Surrogate-model predictions

estimated HSE06 gives a nearest-neighbor H_i–Au_Si pair in 4H-SiC a binding energy for (Au_Si–H_i)^× from Au_Si′ + H_i^• (energy released on pairing) of 1.78 eV. ML-estimated HSE06 gives a nearest-neighbor Si_O–Al_Sn pair in rutile SnO2 (remark: shallow levels aren't counted) a (3+/+) charge transition level above the VBM of 2.05 eV. ML-predicted HSE06 predicts that a nearest-neighbor Zn_Ga–Cd_Ga pair in wurtzite GaN (remark: shallow levels aren't counted) has a (-/2-) charge transition level above the VBM of 1.23 eV. surrogate HSE06 predicts that a nearest-neighbor Cu_i–C_In pair in cubic In2O3 (remark: shallow levels aren't counted) has a (3+/2+) charge transition level above the VBM of 1.21 eV. ML-HSE06 predicts that a nearest-neighbor W_Hf–W_Hf pair in baddeleyite-type HfO2 has a binding energy for neutral pair from neutral constituents (energy released on pairing) of 0.17 eV. estimated r2SCAN predicts that Ru diffusing interstitially in ZnO (P6_3mc) (wurtzite, net charge +4) has a migration barrier of 1.47 eV. ML-HSE06 gives a nearest-neighbor Li_i–Re_Ga pair in zinc-blende GaAs a binding energy for (Re_Ga–Li_i)^• from Re_Ga^× + Li_i^• (energy released on pairing) of 0.17 eV. ML-predicted HSE06 predicts that a nearest-neighbor C_i–Zn_Al pair in wurtzite AlN (P6_3mc) (remark: shallow levels aren't counted) has a (2-/3-) charge transition level above the VBM of 4.5 eV. surrogate HSE06 gives a nearest-neighbor O_i–Be_Ga pair in β-Ga2O3 (remark: shallow levels aren't counted) a (0/-) charge transition level above the VBM of 2.22 eV. ML-r2SCAN gives Cd diffusing interstitially in LiTaO3 (R3c) (rhombohedral, doubly positive) a migration barrier of 1.73 eV. ML-predicted HSE06 predicts that Ca on La's site next to Hf on Al's site in rhombohedral LaAlO3 (R-3c) (remark: shallow levels aren't counted) has a (+/0) charge transition level above the VBM of 0.12 eV. surrogate HSE06 gives a nearest-neighbor Ti_Mo–Si_Mo pair in 2H-MoS2 (P6_3/mmc) (remark: shallow levels aren't counted) a (0/-) charge transition level above the VBM of 0.06 eV.